Predictions of a model fitted to DFT for real and hypothetical materials (not first-principles results)

Formula  Space group  Case  Functional  Remark  Result
P-3m1 Hf2N2S(01-11) on I4/mmm TiH2(101)  -  -  ML-r2SCAN+rVV10  this method failed a lab check  work of separation (WoS) 1.52 J/m²
Ga4SnSb2Te  No. 121  (102) face  ML-r2SCAN+rVV10  -  E_vac − E_VBM 4.73 eV
Ra2LuPuO6  No. 225  -  ML-r2SCAN meta-GGA  -  static dielectric constant ε_0 22.4
crystalline Ta3TiN4–amorphous HfSiO4 interface, interfacial oxygen 7 nm⁻²  -  -  ML-r2SCAN meta-GGA  a learned potential made the glass; this method failed a lab check  effective work function of the metal on the dielectric 5.60 eV
TeBr2  No. 166  substitutional aluminum impurity at the tellurium site (Al(Te))  ML-r2SCAN+rVV10 with HSE06 band edges  further charges may be stable  (0/-1) CTL above the VBM 0.79 eV
FeSi3  No. 11  -  ML-r2SCAN meta-GGA  -  bulk modulus 153 GPa
amorphous TiO2-ZrO2-Nb2O5 (37.4 mol% ZrO2 and 17 mol% Nb2O5, balance TiO2)  -  -  ML-r2SCAN meta-GGA  a learned potential made the glass  low-frequency dielectric constant 26.0
AgZnPO4  P21/c  interstitial H, in the growth that favours it most  ML-r2SCAN with HSE06 band edges  further charges may be stable  defect formation energy at mid-gap 1.31 eV
Ta6BeZnAs12O48  No. 4  -  ML-PBEsol+U  -  static dielectric constant ε_0 10.3
amorphous Ge32P23S45  -  -  an ML model of a learned potential  -  mass density (ρ) 3.11 g/cc
CuPd  No. 194  migration of the copper vacancy, path: the easiest  ML-r2SCAN on a learned potential's paths  -  migration energy ΔE_m 0.78 eV
Zn2Cr3NiSe4O4  No. 1  -  ML-HSE06 hybrid DFT  -  estimated energy band gap 0.38 eV